Learned estimates of DFT results for possibly hypothetical materials (not first-principles results).

non-crystalline (WO3)0.7(MgO)0.3 was studied in ML-r²SCAN (remark: a learned potential made the glass), where its static relative permittivity εr equals 10.

Cs5RbO3 in C2/m was studied in ML-r2SCAN+rVV10, where its hole mass equals 4 mₑ.